Surrogate-model predictions for real and hypothetical materials

We ran ML-r2SCAN+rVV10 on Rh(001) on CoSi(110) (FeSi structure) (remark: this method failed a lab check) and found that its work of separation is 4.61 J/m².
We ran ML-r2SCAN+rVV10 on nickel monosilicide (011) covered by cerium(111) (remark: this method failed a lab check) and found that its work of separation is 3.37 J/m².
We ran ML-r2SCAN+rVV10 on AgMg(110) on RuO2(110) (rutile structure) (remark: this method failed a lab check) and found that its work of separation is 2.56 J/m².
We ran ML-r2SCAN+rVV10 on B-ended rhenium diboride (0001) covered by barium(110) (remark: this method failed a lab check) and found that its work of separation is 2.14 J/m².
We ran ML-r2SCAN+rVV10 on Al-ended lithium aluminate (101) covered by silver(111) (remark: this method failed a lab check) and found that its work of separation is 0.94 J/m².
When Pb(001) on Sr-ended SrZrO3(010) (orthorhombic perovskite structure) is calculated with ML-r2SCAN+rVV10 (remark: this method failed a lab check), the work of separation is 0.49 J/m².
We ran ML-r2SCAN+rVV10 on Zn(0001) on SrO(001) (rock salt structure) (remark: this method failed a lab check) and found that its work of separation is 0.81 J/m².
When beryllium oxide (10−10) covered by CuPd(110) is calculated with ML-r2SCAN+rVV10 (remark: this method failed a lab check), the work of separation is 0.88 J/m².
We ran ML-r2SCAN+rVV10 on lithium phosphate (010) covered by rhodium(111) (remark: this method failed a lab check) and found that its work of separation is 0.77 J/m².
When zirconium nitride (001) covered by calcium(111) is calculated with ML-r2SCAN+rVV10 (remark: this method failed a lab check), the work of separation is 1.34 J/m².
We ran ML-r2SCAN+rVV10 on Li(110) on Al2O3(01−12) (corundum structure) (remark: this method failed a lab check) and found that its work of separation is 1.43 J/m².
When niobium monoxide (110) covered by rhenium(0001) is calculated with ML-r2SCAN+rVV10 (remark: this method failed a lab check), the work of separation is 3.71 J/m².
We ran ML-r2SCAN+rVV10 on Si-ended pentatungsten trisilicide (110) covered by palladium(001) (remark: this method failed a lab check) and found that its work of separation is 4.22 J/m².
We ran ML-r2SCAN+rVV10 on iridium oxide (100) covered by chromium(110) (remark: this method failed a lab check) and found that its work of separation is 4.65 J/m².
We ran ML-r2SCAN+rVV10 on Zn(0001) on Ni2B(101) (CuAl2 structure) (remark: this method failed a lab check) and found that its work of separation is 2.95 J/m².
When In(101) on VN(001) (rock salt structure) is calculated with ML-r2SCAN+rVV10 (remark: this method failed a lab check), the work of separation is 0.98 J/m².
We ran ML-r2SCAN+rVV10 on Al2SiO5(101) covered by lithium(110) (remark: this method failed a lab check) and found that its work of separation is 1.13 J/m².
When CuZn(110) on C(0001) (graphite structure) is calculated with ML-r2SCAN+rVV10 (remark: this method failed a lab check), the work of separation is 0.38 J/m².
When Ag(001) on Ca-ended CaZrO3(010) (orthorhombic perovskite structure) is calculated with ML-r2SCAN+rVV10 (remark: this method failed a lab check), the work of separation is 0.80 J/m².
When titanium carbide (001) covered by zinc(0001) is calculated with ML-r2SCAN+rVV10 (remark: this method failed a lab check), the work of separation is 1.53 J/m².
When Fe(110) on InTaO4(010) (wolframite structure) is calculated with ML-r2SCAN+rVV10 (remark: this method failed a lab check), the work of separation is 1.98 J/m².
When corundum-type indium oxide (11−20) covered by potassium(110) is calculated with ML-r2SCAN+rVV10 (remark: this method failed a lab check), the work of separation is 1.26 J/m².
We ran ML-r2SCAN+rVV10 on indium tantalate (010) covered by Cu3Au(111) (remark: this method failed a lab check) and found that its work of separation is 1.20 J/m².
When W(110) on MoSi2(001) (molybdenum disilicide structure) is calculated with ML-r2SCAN+rVV10 (remark: this method failed a lab check), the work of separation is 4.87 J/m².
We ran ML-r2SCAN+rVV10 on Ta-ended ditantalum nitride (0001) covered by sodium(110) (remark: this method failed a lab check) and found that its work of separation is 1.57 J/m².
When sodium fluoride (001) covered by palladium(111) is calculated with ML-r2SCAN+rVV10 (remark: this method failed a lab check), the work of separation is 0.49 J/m².
When Rh(111) on IrO2(100) (rutile structure) is calculated with ML-r2SCAN+rVV10 (remark: this method failed a lab check), the work of separation is 2.95 J/m².
When Hf-ended strontium hafnate (010) covered by aluminum(001) is calculated with ML-r2SCAN+rVV10 (remark: this method failed a lab check), the work of separation is 1.21 J/m².
We ran ML-r2SCAN+rVV10 on Ni(111) on WSi2(001) (molybdenum disilicide structure) (remark: this method failed a lab check) and found that its work of separation is 4.48 J/m².
We ran ML-r2SCAN+rVV10 on molybdenum monocarbide (10−10) covered by Pt3Sn(111) (remark: this method failed a lab check) and found that its work of separation is 3.46 J/m².
We ran ML-r2SCAN+rVV10 on tungsten disilicide (001) covered by CuZn(110) (remark: this method failed a lab check) and found that its work of separation is 2.85 J/m².
We ran ML-r2SCAN+rVV10 on disilicon dinitride oxide (110) covered by sodium(110) (remark: this method failed a lab check) and found that its work of separation is 1.45 J/m².